Approximate values: calculated results with some random noise added.

Using approximate HSE06, we find that the complex binding energy for EF at the CBM (positive means attraction) for a defect pair of a substitutional Zr impurity at the Al site and a substitutional Ge impurity at the Al site in α-Al₂O₃ (R3̄c, no. 167) (remark: some electrons of Ge_Al–Zr_Al(-4) may be the host's own; Ge_Al–Zr_Al(-4) may not be converged; the host may rearrange around Ge_Al–Zr_Al(-4); some electrons of Ge_Al(-3) may be the host's own) is 1.2 eV.
Approximate r2SCAN predicts the complex binding energy for (Mg_{Ga}-V_{P})′′′ from Mg_{Ga}′ + V_{P}′′ (positive means attraction) for a defect pair of a vacancy on the P sublattice and a substitutional Mg impurity at the Ga site in GaP (remark: v_P can rearrange into a lower defect) to be about 0.32 eV.
Checked the approximate HSE06 complex binding energy for (Hf_{Y}-V_{O})•• from Hf_{Y}• + V_{O}• (positive means attraction) for a defect pair of a vacancy on the O sublattice and a substitutional Hf impurity at the Y site in bixbyite Y₂O₃ and got about -0.42 eV.
If approximate HSE06 is used for a defect pair of a substitutional Ta impurity at the Hf site and a substitutional Sc impurity at the Hf site in ZrHfO₄ (Pc, no. 7, an ordered alloy) (remark: some electrons of Sc_Hf–Ta_Hf(-5) may be the host's own; some electrons of Ta_Hf(-4) may be the host's own), the resulting complex binding energy for EF at the CBM (positive means attraction) is -0.45 eV.
The short answer is that the approximate HSE06 complex binding energy for (C_{Si}-Sb_{Si})• from C_{Si}× + Sb_{Si}• (positive means attraction) for a defect pair of a substitutional Sb impurity at the Si site and a substitutional C impurity at the Si site in zinc-blende SiGe (F4̄3m, no. 216, an ordered alloy) (remark: C_Si–Sb_Si(+1) can rearrange into a lower defect; C_Si(0) can rearrange into a lower defect) is about -0.04 eV.
[approximate HSE06] The complex binding energy for Fermi level at the host's own trapped hole's level (positive means attraction) for a defect pair of a substitutional La impurity at the Zr site and a substitutional Ca impurity at the Zr site in monoclinic ZrO₂ (remark: the host may rearrange around Ca_Zr–La_Zr(+2); the host may rearrange around Ca_Zr(0); the host may rearrange around La_Zr(+2)) is about 0.69 eV.
The approximate HSE06 complex binding energy for (Sc_{Si}-Oᵢ)′ from Sc_{Si}′ + Oᵢ× (positive means attraction) for Sc on Si's site next to interstitial O in 4H-SiC (P63mc) is 1.16 eV.
Density functional theory with approximate r2SCAN puts the complex binding energy for (C_{Si}-C_{Si})• from C_{Si}× + C_{Si}• (positive means attraction) for C on Si's site next to C on Si's site in beta-Si3N4 (P63/m) at 0.9 eV.
In approximate PBE0, the complex binding energy for (Al_{Si}-C_{N})′ from Al_{Si}′ + C_{N}× (positive means attraction) associated with a defect pair of a substitutional C impurity at the N site and a substitutional Al impurity at the Si site in sinoite (Si₂N₂O) is about -0.55 eV.
The approximate HSE06 complex binding energy for (Mg_{Zn}-N_{O})× from Mg_{Zn}× + N_{O}× (positive means attraction) for a defect pair of a substitutional N impurity at the O site and a substitutional Mg impurity at the Zn site in ZnO is -0.25 eV.
The short answer is that the approximate HSE06 complex binding energy for Fermi level at the host's own trapped hole's level (positive means attraction) for a defect pair of a vacancy on the O sublattice and a substitutional Hf impurity at the Ga site in monoclinic Ga₂O₃ (remark: Hf_Ga–v_O(+3) has rearranged away from the named sites) is -1.06 eV.
Note on Zn on Al's site next to interstitial H in alpha-Al2O3 (R-3c): complex binding energy for (Zn_{Al}-Hᵢ)• from Zn_{Al}× + Hᵢ• (positive means attraction) with approximate r2SCAN is 0.37 eV.
The complex binding energy for EF at midgap (positive means attraction) for a defect pair of a substitutional Y impurity at the Al site and a substitutional Ti impurity at the Al site in AlN, according to approximate HSE06, is about 0.1 eV.
Within approximate HSE06, the complex binding energy for (Ca_{Al}-Li_{Al})•• from Ca_{Al}• + Li_{Al}• (positive means attraction) for a defect pair of a substitutional Li impurity at the Al site and a substitutional Ca impurity at the Al site in AlN (remark: the host may rearrange around Ca_Al–Li_Al(+2)) comes to 0.6 eV.
